These calculated values have been blurred a little, so none is exact

hafnium zirconate (HfZrO4) in Pc, #7, Sc–Si complex (Sc_Hf–Si_Hf), ordered alloy structure / approximate HSE06 (remark: the host may rearrange around Sc_Hf–Si_Hf(+1)) / ε(+/0) − Ev 0.49 eV
quartz (silicon(IV) oxide) in P3221, #154, oxygen–silicon divacancy (Vac_O–Vac_Si) / approximate HSE06 (remark: a lower state of v_O–v_Si(+2) may be missing; v_O–v_Si(+2) may not be converged) / ε(2+/0) − Ev 1.63 eV
α-aluminum(III) oxide, Zn–H complex (Zn_Al–H_i) / approximate HSE06 / ε(0/2-) − Ev 6.06 eV
rutile tin(IV) oxide in P42/mnm, #136, F–vacancy complex (F_O–Vac_Sn) / approximate HSE06 (remark: F_O–v_Sn(+2) can rearrange into a lower defect; the host may rearrange around F_O–v_Sn(+2); a lower state of F_O–v_Sn(+2) may be missing; the host may rearrange around F_O–v_Sn(+1); F_O–v_Sn can rearrange into a lower defect) / ε(2+/+) − Ev 1.27 eV
h-BN in P63/mmc, Al on B's site next to N on B's site / approximate HSE06 / ε(+/0) − Ev 1.69 eV
o-hafnium(IV) oxide in Pca21, #29, substitutional W impurity at the Hf site (W_Hf) / approximate HSE06 (remark: some electrons of W_Hf(-4) may be the host's own) / ε(3-/4-) − Ev 5.95 eV
sphalerite zinc monoselenide, Zn vacancy defect (Vac_Zn) / approximate HSE06 / ε(-/2-) − Ev 0.69 eV
zinc-blende gallium monoarsenide, vacancy–H complex (Vac_Ga–H_i) / approximate HSE06 (remark: v_Ga–H_i can rearrange into a lower defect) / ε(-/2-) − Ev 0.94 eV
diamond (carbon), O–O complex (O_C–O_C) / approximate HSE06 / ε(0/-) − Ev 4.25 eV
wurtzite gallium mononitride, As–Mn complex (As_N–Mn_Ga) / approximate HSE06 / ε(+/0) − Ev 0.89 eV
beta-trisilicon tetranitride, O–vacancy complex (O_N–Vac_Si) / approximate HSE06 (remark: the host may rearrange around O_N–v_Si(0); the host may rearrange around O_N–v_Si(-1); O_N–v_Si can rearrange into a lower defect) / ε(0/-) − Ev 1.04 eV
cubic Y2O3 in Ia-3, Al on Y's site next to a vacancy of O / approximate HSE06 / ε(0/-) − Ev 5.08 eV
cuprite (red copper oxide), Mg–Zn complex (Mg_Cu–Zn_Cu) / approximate HSE06 (remark: the host may rearrange around Mg_Cu–Zn_Cu(+1); the host may rearrange around Mg_Cu–Zn_Cu(0)) / ε(+/0) − Ev 1.04 eV
4H-SiC in P63mc, Ge on Si's site next to Ti on Si's site / approximate HSE06 / ε(0/-) − Ev 2.77 eV
2H-aluminium nitride, Ga–Li complex (Ga_Al–Li_Al) / approximate HSE06 / ε(-/2-) − Ev 1.78 eV
c-elemental silicon, Ge–Ni complex (Ge_Si–Ni_i) / approximate HSE06 (remark: Ge_Si–Ni_i(+1) is lower with its parts further apart; Ge_Si–Ni_i(0) is lower with its parts further apart) / ε(+/0) − Ev 0.21 eV